Estimates, from a fitted model

For each compound: ML-estimated thermal conductivity [W/(m K)]; ML-estimated formation enthalpy [eV atom⁻¹]
La1.42Sc0.58Se3, 1.01 -2.2
RbY0.99In0.01F4, 2.34 -4.0
Pr0.99Nd0.01VO4, 6.3 -3.2
ErIrSb, 8.4 -0.9
CdGaSbSe, 4.49 -0.43
Se2N2O, 2.04 0.25
Sm4BiIO7, 1.14 -3.1
Al3BO13PSc3, 3.60 -3.4
VSiAs2, 12.4 -0.33
Cr2HI2Cl3, 1.23 -0.9
Sc2Co3S2 (R-3m), 4.43 -1.0
Sm2CdS4 (Fd-3m), 2.39 -1.9
Hf2Lu2O7, 1.78 -3.8
CuCr1.79Sn0.21Se4, 1.53 -0.61
HfCrSn (F-43m), 4.57 -0.30
EuGaNi, 10.4 -0.48
BeGeP2, 56 -0.36
double perovskite LaSr2BiO6, 1.75 -2.7
SrBiSCl2, 0.71 -1.7
Tm6PdP2, 3.85 -1.0
CoSnTe, 3.33 -0.22
Cs2Sb4Se7 (P2_1/c), 0.64 -0.56
Na0.96Ti0.97Rh1.03O4 (Pnma), 3.20 -2.2
O3NbS3.76Te0.24, 1.82 -1.1
YbAs2Pd4, 9.0 -0.76
W0.97Re0.03Se2, 25.8 -0.63
Si0.8Sn0.2, 28.9 0.02
Ho3PS7, 1.22 -1.7
Sr3CdC3S10, 0.88 -1.0
Be0.06Cd0.94Te, 2.44 -0.49
Ba5O4Te, 1.79 -2.7
Cd0.32Mn0.68Te (F-43m), 1.92 -0.51